Te<sub>2</sub>IrPtSn<sub>4</sub> (space group Amm2) | ML-r²SCAN | predicted E<sub>g</sub> (with SOC) 0.00 eV